Neural-network predictions:

Formula, Space group, Case, Functional, Remark, Result
junction between Ge0.125Si0.875 and Ge0.25Si0.75 (substrate: Si0.5Ge0.5(110)), -, -, ML-HSE06 + SOC, this method failed a lab check, electron barrier from the first layer into the second 0.08 eV
"YB2 on Si(110), with segregated Sn", -, -, ML-r²SCAN with HSE06 band edges, this method failed a lab check, electron barrier 0.48 eV
film of R3m InGaZnO4(11-20) on P42/mnm TiO2(101), -, -, ML-r²SCAN+rVV10 with HSE06 band edges, -, valence offset (film less substrate) -0.30 eV
RhTi/a-HfO2 stack, -, -, ML-r²SCAN, a learned potential made the glass, unrelaxed work of separation 3.06 J/m²
Y3V4Si12, Cmce, "neutral Y vacancy, Y-rich", ML-r²SCAN, -, formation energy 3.73 eV
Pnma Mg2SiO4(100) with a R-3m PtCoO2(01-12) overlayer, -, -, ML-r²SCAN+rVV10 with HSE06 band edges, this method failed a lab check, electron barrier 4.07 eV
BaCoF6, C2/m, "neutral Ba vacancy, Ba-rich", ML-r²SCAN+U, -, formation energy 14.61 eV
amorphous Fe88Sc12 oxide, -, -, ML-r²SCAN with HSE06's shift, a learned potential made the glass; this method failed a lab check, predicted Tauc gap 3.87 eV
CuNbO6PdW3Zn3, "Cmmm, #65", (010) facet, ML-r²SCAN, -, work function 4.37 eV
Ge8Nb8Os7W, "I212121, #24", (102) facet, ML-r²SCAN, -, work function 4.35 eV
Li2PbSiSe3S, Cm, -, ML-r²SCAN+rVV10, -, static dielectric constant 28.8
amorphous La0.65Nb0.25Al0.1O1.75, -, -, ML-r²SCAN, a learned potential made the glass, static dielectric constant 23.2
Al3CoFe7Si5, "P-42m, #111", -, ML-r²SCAN, -, predicted band gap 0.00 eV
Cu3Au(111) on SiO2(001) (α-cristobalite structure), -, -, ML-r²SCAN+rVV10 with HSE06 band edges, -, electron barrier 3.54 eV
Ni(001) on BN(110) (zinc blende structure), -, -, ML-r²SCAN+rVV10 with HSE06 band edges, -, electron barrier 3.15 eV
Ag3CuNb12O32, P222, -, ML-r²SCAN, -, electronic permittivity by r2SCAN 6.32
F13In4OSi2, "P312, #149", "vacant Si site, in the growth limit that most favours this defect", ML-r²SCAN+rVV10 with HSE06 band edges, further charges may be stable, formation energy with Fermi level in mid gap 4.53 eV
Pt6ON5, Pma2, "neutral N vacancy, N-rich", ML-r²SCAN, -, formation energy 0.51 eV
SrZr3Zn3, R-3m, -, ML-r²SCAN, -, formation energy -0.14 eV/atom
NiMgO2, R-3m, -, ML-r²SCAN+U, -, shear modulus 119 GPa
rock salt-type NaCl(110) covered by Ta(110), -, -, ML-r²SCAN+rVV10 with HSE06 band edges, -, electron barrier 1.73 eV
B4Hf3In2, "P-6m2, #187", (11-22) facet, ML-r²SCAN, -, work function 3.96 eV
CrO6TeY, "Pna21, #33", -, ML-HSE06, -, electronic permittivity 4.04
R-3m Ba3Nb2O8(01-12) with a P63/mmc Dy(0001) overlayer, -, -, ML-r²SCAN+rVV10 with HSE06 band edges, this method failed a lab check; 4f levels left out, electron barrier 1.09 eV
P63/mmc Li3P(0001) on I41/a SrMoO4(101), -, -, ML-r²SCAN+rVV10, this method failed a lab check, work of separation 0.95 J/m²
LiPrO2, P21/c, C on O's site, ML-r²SCAN with HSE06 band edges, further charges may be stable; 4f levels left out, transition level above valence band (0/-1) 2.77 eV
CrS, "P-6m2, #187", "S vacancy diffusion, path: the easiest", ML-r²SCAN on a learned potential's paths, -, migration barrier 1.26 eV
"amorphous silicon aluminum boron oxynitride (Al/(Si+Al+B) = 0.19, B/(Si+Al+B) = 0.13, N/(N+O) = 0.33)", -, -, ML-r²SCAN+rVV10, a learned potential made the glass, density 2.58 g/cm³
amorphous Se0.91Al0.06Sn0.03, -, -, ML-r²SCAN with HSE06's shift, a learned potential made the glass; this method failed a lab check, predicted Tauc gap 1.37 eV
Cu3AuGa4Te8, P1, "Cu migration by the vacancy mechanism, path: the easiest", ML-HSE06 on a learned potential's paths, -, migration barrier 0.88 eV
Cmcm Hf3AlN(010) on I-42m Cu2ZnGeSe4(001), -, -, ML-r²SCAN+rVV10, this method failed a lab check, work of separation 3.34 J/m²
GdScTe3, R3c, -, ML-r²SCAN, -, shear modulus 20.3 GPa